Estimated by a model fitted to DFT

When the Hf-Fe pair (Hf_Zr–Feᵢ) in monoclinic ZrO₂ is calculated with estimated HSE06 (remark: shallow levels aren't counted), the transition level ε(-1/-2) measured from the VBM is 5.09 eV. We ran estimated HSE06 on the B-Pd pair (BC–PdSi) in 3C-SiC (space group F-43m) and found that its association energy for B_C⁻¹ + Pd_Si⁻¹ ⇌ (B_C-Pd_Si)⁻² (positive = bound) is -0.13 eV.